ML estimates (not simulated directly):

crystal	space group	method	remark	highest Γ-point phonon frequency [cm-1]
BaCo₂(P₂O₇)₂	P1̄	ML-r²SCAN+U	without LO-TO splitting	1230
CaTh₂TaGaN₆	P4₃2₁2	ML-r²SCAN	without LO-TO splitting	781